| formula | space group | functional | result |
|---|---|---|---|
| orthorhombic SnOTlN (010) surface | No. 36 | ML-r²SCAN+rVV10 | E_vac − E_VBM 4.78 eV |
| BaMgHg2GeS5 | P-1 | ML-GW (G0W0 from r²SCAN) | predicted band gap 2.98 eV |